Zn4Si3Ge3C8 (Pmn21)
functional: ML-DFT (r2SCAN)
formation energy: 0.0 eV atom⁻¹

NbIn3Fe9P6O36 (No. 187)
functional: ML-r2SCAN+U
formation energy: -2.1 eV atom⁻¹

Mo2W3Si10 (Cccm)
functional: ML-DFT (r2SCAN)
formation energy: -0.3 eV atom⁻¹

TiO(BrO3)2 (No. 36)
functional: ML-r2SCAN+rVV10
formation energy: -0.9 eV atom⁻¹

Ba-Be-Zn compound BaBe12Zn (No. 226)
functional: ML-DFT (r2SCAN)
formation energy: 0.0 eV atom⁻¹

thallium bismuth uranium telluride Tl3Bi3UTe8 (No. 166)
functional: ML-r2SCAN+rVV10
formation energy: -0.4 eV atom⁻¹

LaIr3Si2 (P6/mmm)
functional: ML-DFT (r2SCAN)
formation energy: -1.0 eV atom⁻¹

MoZrSi (P4/nmm)
functional: ML-r2SCAN+rVV10
formation energy: -0.7 eV atom⁻¹